{"formula": "crystalline Mo3NbO4–amorphous HfO2 interface, with 2 O/nm² at the interface", "xc": "ML-DFT-r2SCAN", "remark": "a learned potential made the glass; this method failed a lab check", "EWF [eV]": 4.3}
{"formula": "hexagonal Ga3LuSrO7", "sg": "P6_3/m, No. 176", "xc": "ML-DFT-r2SCAN", "bulk modulus B_0 [GPa]": 118}
{"formula": "1L WSSe (Se side down) on a Ti2CCl2 electrode", "xc": "ML-r²SCAN+rVV10", "work of adhesion W_adh for rigid separation [J m-2]": 0.3}
{"formula": "monoclinic HfLa2O5", "sg": "P2/m, No. 10", "xc": "ML-DFT-r2SCAN", "shear modulus [GPa]": 55}
{"formula": "PbZr0.5Ti0.5O3/BaZr0.75Hf0.25O3 on a (001) BaSnO3 substrate", "xc": "an ML model of a dielectric-dependent hybrid + SOC", "remark": "this method failed a lab check", "VBO (first layer − the second layer) [eV]": 1.2}
{"formula": "Sr2CaMoO6", "sg": "P21/c", "case": "Fe on Mo's site", "xc": "ML-r²SCAN with HSE06 band edges", "remark": "further charges may be stable", "E(0/-) - E_VBM [eV]": 1.4}
{"formula": "orthorhombic GaOs2In", "sg": "Cmcm, No. 63", "case": "(021) facet", "xc": "ML-DFT-r2SCAN", "vacuum work function [eV]": 4.5}
{"formula": "AlF3(01-12) (R-3c)/Zn2SnO4(101) (Imma) [spinel (111)], fit 2", "xc": "ML-r²SCAN+rVV10", "remark": "this method failed a lab check", "work of separation per unit area [J m-2]": 0.7}